AuLaO2 (Immm, #71), (101) surface
functional: ML-RPBE
ΔE_N (RPBE): 2.43 eV

cubic ZnSe (111)A/rhombohedral Ga2O3 (0001) heterostructure
functional: ML-r2SCAN+rVV10 with HSE06 band edges
valence band offset E_v(ZnSe) − E_v(Ga2O3): 2.09 eV

amorphous Si22Ge21Se57
functional: ML-r2SCAN with HSE06's shift
remark: a learned potential made the glass; this method failed a lab check
estimated E_Tauc: 1.60 eV

YGdNaKO4 (P-1, #2), Y antisite on the Na site, under the most favorable growth conditions for the defect
functional: ML-r2SCAN with HSE06 band edges
remark: further charges may be stable
defect formation enthalpy with the Fermi energy at midgap: -0.56 eV